Approximate values from a learned model for known or invented materials (not simulated directly)

We ran ML-r2SCAN on OsCuSrO4 in No. 161 and found that its G is 46.8 GPa.

When the junction between InxGa1−xP (x = 0.3125) and AlxGa1−xAs (x = 0.5) (substrate: AlAs0.5625P0.4375(001)) is calculated with ML-HSE06 + SOC (remark: this method failed a lab check), the conduction band step from In0.3125Ga0.6875P to Al0.5Ga0.5As is -0.02 eV.

When a dilute Ge solute in W in Im-3m is calculated with ML-r2SCAN, the E_sol relative to the pure solute element is 1.20 eV.

We ran ML-r2SCAN+rVV10 on Li3ScMo2Ir6 in P-3m1 and found that its predicted band gap E_g is 0.00 eV.

We ran ML-r2SCAN+U on a learned potential's paths on As migration by the vacancy mechanism in CuNi2AsO6 in R3 (charge: 2, path: the easiest) and found that its migration energy barrier is 2.22 eV.

We ran ML-r2SCAN on MoPb2BaRb2O9(10-10) surface in No. 164 and found that its surface formation energy is 0.67 J m-2.

We ran ML-r2SCAN+rVV10 on CuLa2RbS4 in No. 63 and found that its hole eff. mass is 2.21 m0.

We ran ML-r2SCAN+rVV10 on Ag6Ga7Cs3Te5Se10(10-1) surface in No. 1 and found that its surface formation energy is 0.41 J m-2.